Surrogate-model predictions for real and hypothetical materials (not simulated directly)

Calculations on Pd₆MgY (P4/mmm, no. 123) with ML-DFT (r2SCAN) yield an ε2 at 1 eV excluding the intraband (Drude) term of 24.9.